# Machine-learning estimates for materials that may not exist (not calculations)

When amorphous HfSiO4 covered by largely disordered Be3Pt is calculated with ML-DFT-r2SCAN (remark: a learned potential made the glass), the work of separation W_sep without relaxation is 2.37 J/m^2.
We ran an ML model of a dielectric-dependent hybrid with spin–orbit coupling on the SrHfxTi1−xO3 (x = 0.75)–NaTaO3 heterointerface, strained to SrTiO3 (001) (remark: this method failed a lab check) and found that its conduction-band edge of NaTaO3 above that of SrHf0.75Ti0.25O3 is -0.63 eV.
When a Hf5Si3 contact to AlN(000-1) is calculated with ML-r2SCAN with HSE06 band edges (remark: this method failed a lab check), the Ec − EF at the interface is 2.43 eV.
We ran ML-r2SCAN+U on orthorhombic TlKSbF5 in Cmcm and found that its heat of formation is -2.54 eV atom⁻¹.